Estimates from a network trained on simulations for real and hypothetical materials:

Formula & Symmetry & Method & Result \\
\hline
Cs2K5Rb3Zn5H20 & Cmc21 & ML-r2SCAN meta-GGA & average electron effective mass 0.9 mₑ \\
Mg$_{3}$Sr$_{2}$VN$_{6}$ & P$\bar{1}$ & ML-r2SCAN meta-GGA & predicted energy gap 1.0 eV \\